Rough figures, taken from calculations and perturbed at random.

When the Si/Si0.75Ge0.25(001) heterostructure with S replacing an interfacial Ge or Si atom (1.66 x 10^14 cm^-2) (remark: the alloy is an ordered stand-in) is treated with approximate DFT-r2SCAN, the dopant energy on the Ge sublattice deep inside Si0.75Ge0.25, relative to the primary interface site is about 0.0 eV.
Method: approximate DFT-HSE06; property: highest TS energy among impurity hops; structure: Ti migration by the vacancy mechanism in GaP (F-43m, zinc-blende, on Ga's site, paired with a vacancy of Ga, charge -2); value: 1.1 eV.
Note on the AlxGa1−xN (x = 0.375)/In0.1875Al0.375Ga0.4375N heterojunction, coherently strained to (0001)-oriented GaN (remark: this method failed a lab check: barrier for holes): valence-band offset (Al0.375Ga0.625N minus In0.1875Al0.375Ga0.4375N) with approximate HSE06 with spin–orbit coupling is about -0.3 eV.
Our approximate DFT-HSE06 estimate of the (0/2-) charge transition level above the VBM for Al_Si–F_O in zircon-type HfSiO4 (remark: Al_Si–F_O(-2) has rearranged away from the named sites; the host may rearrange around Al_Si–F_O(-2)) is about 6.6 eV.
The table lists the approximate DFT-r2SCAN E_rel (lowest found at r = 4.34 Å, q = +2, zero at the nearest pair) for Cl_O–F_O in alpha-Al2O3 as 0.22 eV.
Evaluating the valence-band offset (WSe2 minus WSSe) for WSSe on WSe2 (remark: this method failed a lab check: barrier for holes) with approximate r²SCAN+rVV10 with HSE06 band edges gives about -0.03 eV.
As for La on Hf's site next to N on O's site in monoclinic HfO2 (P21/c) (remark: La_Hf–N_O(0) has rearranged away from the named sites; the host may rearrange around La_Hf–N_O(0)), the E_bind for neutral pair from neutral constituents (positive means attraction) with approximate DFT-HSE06 comes out at 1.78 eV.
The approximate DFT-r2SCAN value of the dopant energy at the interface relative to that in bulk Al0.25Ga0.75As for the Al0.25Ga0.75As/GaAs(001) heterostructure with an interfacial As atom replaced by Bi (1.56 x 10^14 cm^-2) is -0.1 eV.
If you need the dopant energy at the interface relative to that in bulk Si0.75Ge0.25 for Cl_i at the Si0.75Ge0.25/Si(110) heterointerface (0.6 x 10^14 cm^-2) (remark: the alloy is an ordered stand-in), approximate DFT-r2SCAN gives about -0.1 eV.
For an interstitial chlorine atom at the interface of In0.5Al0.5As grown on (001)-oriented In0.5Ga0.5As (1.44 x 10^14 cm^-2), we find the approximate DFT-HSE06 dopant energy at the interface relative to that in bulk In0.5Al0.5As to be 0.0 eV.
For N on S's site next to Re on W's site in 2H-WS2 (P63/mmc), the E_rel (lowest found at r = 4.6 Å, q = 0, zero at the nearest pair) at the approximate DFT-r2SCAN level of theory is about 0.4 eV.
For Ca_Al–O_N in wurtzite AlN (P63mc, no. 186), we find the approximate DFT-r2SCAN E_rel (lowest found at r = 4.37 Å, q = 0, zero at the nearest pair) to be about 0.98 eV.
Going by approximate DFT-HSE06, the E_bind for (S_O-Si_Ga)^{7+} formed from S_O^{4+} + Si_Ga^{+} + 2 h⁺ (positive means attraction) for S_O–Si_Ga in β-Ga2O3 (C2/m, no. 12) (remark: S_O–Si_Ga(+7) may not be converged; the host may rearrange around S_O–Si_Ga(+7); S_O(+4) may not be converged; the host may rearrange around S_O(+4)) should be -1.4 eV.
Note on a vacancy of Ge next to interstitial H in diamond-cubic Ge (Fd-3m): E_bind for (Va_Ge-H_i)^{0} formed from Va_Ge^{-} + H_i^{+} (positive means attraction) with approximate DFT-r2SCAN is 1.80 eV.
The approximate r²SCAN with HSE06 band edges p-SBH for a crystalline RhW gate on HfO2, with 2 interfacial O atoms per nm² (remark: a learned potential made the glass; doubtful) is about 3.3 eV.
